Machine-learning estimates, not calculations

estimated r²SCAN+rVV10 run on I4/mcm Hf2Ge(101) on Pnma LaBO3(101) (remark: this method failed a lab check: work of separation) finished: ideal work of separation = 1.33 J/m2
estimated r²SCAN+rVV10 run on I-4 Zr3Te(100) on P4/nmm HfSiS(001) finished: ideal work of separation = 1.61 J/m2
estimated r²SCAN+rVV10 run on hexagonal close-packed Os(0001)/tetragonal TaP(001) finished: ideal work of separation = 5.98 J/m2
estimated r²SCAN+rVV10 run on Fm-3m CaSe(100) on I-43m Li3NbO4(100) finished: ideal work of separation = 0.54 J/m2
estimated r²SCAN+rVV10 run on hexagonal Hf2S(10-10)/trigonal TiTe2(0001) finished: ideal work of separation = 0.62 J/m2
estimated r²SCAN+rVV10 run on P63/mmc WSe2(0001) on Fm-3m CaO(100) finished: ideal work of separation = 0.4 J/m2
estimated r²SCAN+rVV10 run on P63/mmc ZrNi3(10-10) on Pm-3m FeCo(110) finished: ideal work of separation = 4.27 J/m2
estimated r²SCAN+rVV10 run on cubic GeTe(110)/half-Heusler LiAlSi(110) finished: ideal work of separation = 1.1 J/m2
estimated r²SCAN+rVV10 run on P63/mmc Cd(0001) on P63/mmc MgMoN2(0001) (remark: this method failed a lab check: work of separation) finished: ideal work of separation = 1.45 J/m2
estimated r²SCAN+rVV10 run on Ce(001) on NaTaO3(120) (orthorhombic perovskite structure) (remark: this method failed a lab check: a work of adhesion's change between two substrates) finished: ideal work of separation = 1.57 J/m2
estimated r²SCAN+rVV10 run on cubic CoSi2(111)/hexagonal perovskite Ba5Ta4O15(0001) (remark: this method failed a lab check: work of separation) finished: ideal work of separation = 0.57 J/m2
estimated r²SCAN+rVV10 run on Pm-3m CoGa(110) on Fm-3m Rb2SnCl6(110) (remark: this method failed a lab check: work of separation) finished: ideal work of separation = 0.42 J/m2